Compound & Symmetry & Method & Single-crystal elastic constant C33 [GPa] \\
\hline
Nb3CoB7 & Cmcm & ML-r2SCAN & 574 \\
La7Ir2Te2 & Imm2 & ML-r2SCAN & 78 \\
BaMg5Fe2 & Immm & ML-r2SCAN & 62 \\
ScVPt6 & P-4m2 & ML-r2SCAN & 339 \\
NiAgZn4 & C2/m & ML-r2SCAN & 166 \\
BaTiAg3 & Cmcm & ML-r2SCAN & 80 \\
Zr4AgZnAu2 & R-3m & ML-r2SCAN & 200 \\
BaTl(BiF4)F2 & P2 & ML-r2SCAN & 54 \\